* sodium calcium iron oxide (Na3CaFeO4) (P-1): ML-r²SCAN+U largest local moment 3.74 μB
* Sc4Ir7OsPt (R-3m): ML-r²SCAN+rVV10 largest local moment 0.39 μB